Surrogate-model predictions

With ML-hybrid DFT (HSE06), we obtain for Ga_Zn-C_O in ZnO (remark: shallow levels aren't counted) a (+/0) charge transition level below the CBM of 1.32 eV.